ML-r²SCAN predicts that V$_3$Ir/diamond(110) has an interface energy of 3.74 J/m². ML-r²SCAN predicts that Gd2W3O12 (P213) (remark: without LO-TO splitting) has a top optical phonon of 1014 cm⁻¹. ML-r²SCAN+rVV10 gives cubic sodium telluride (Na$_2$Te) (Fm$\bar{3}$m, no. 225) a mean electron mass of 0.238 electron masses. ML-r²SCAN with HSE06 band edges gives Pd$_5$B$_2$/O-terminated diamond(001) (remark: this method failed a lab check) an electron barrier of 2.79 eV.